# Values estimated by a neural network for real and hypothetical materials

[ML-r2SCAN+rVV10] glassy 74.7TiO2·20SiO2·5.3Ta2O5 (remark: a learned potential made the glass): energy of formation = -3.19 eV per atom